| compound | space group | case | method | ionization potential (IP) [eV] |
|---|---|---|---|---|
| Hf2TiO6 | P42/mnm | (110) surface | ML-r2SCAN meta-GGA | 7.63 |